Surrogate-model predictions

Pt [Fm-3m], F migration by the interstitial mechanism, fcc by estimated DFT (r2SCAN) -> migration barrier 1.07 eV
ZrO2 [P42/nmc], C migration by the interstitial mechanism, tetragonal, charge +4 by estimated DFT (r2SCAN) -> migration barrier 1.43 eV
GaP [F-43m], C migration by the vacancy mechanism, zinc-blende, on P's site, paired with a vacancy of P, charge 0 by estimated DFT (r2SCAN) -> migration barrier 2.65 eV
3C-silicon carbide [F-43m], diffusion of C-site Ta via C vacancies, net charge +4 by estimated DFT (r2SCAN) -> migration barrier 5.56 eV
wurtzite zinc oxide [P6_3mc], diffusion of interstitial Re, singly positive by estimated DFT (r2SCAN) -> migration barrier 1.4 eV
Al2O3 [R-3c], Ta migration by the vacancy mechanism, corundum, on Al's site, paired with a vacancy of Al, charge -1 by estimated DFT (r2SCAN) -> migration barrier 2.75 eV
BeO [P63mc], C migration by the interstitial mechanism, wurtzite, charge 0 by surrogate hybrid DFT (HSE06) -> migration barrier 2.02 eV
diamond-cubic silicon [Fd-3m], diffusion of interstitial Ru, doubly positive by estimated DFT (r2SCAN) -> migration barrier 1.16 eV
zinc blende ZnSe [F-43m], diffusion of interstitial Pd, net charge 0 by ML-hybrid DFT (HSE06) -> migration barrier 0.47 eV
rhombohedral yttrium oxyfluoride [R-3m], diffusion of interstitial Fe, net charge 0 by ML-DFT (r2SCAN) -> migration barrier 1.51 eV
orthorhombic nickel monosilicide [Pnma], diffusion of Ni-site Ga via Ni vacancies by ML-DFT (r2SCAN) -> migration barrier 2.49 eV
β-silicon nitride [P6_3/m], diffusion of interstitial vanadium, net charge 0 by ML-estimated hybrid DFT (HSE06) -> migration barrier 0.67 eV
zinc blende boron arsenide [F-43m], diffusion of interstitial Ta, singly positive by ML-estimated DFT (r2SCAN) -> migration barrier 2.57 eV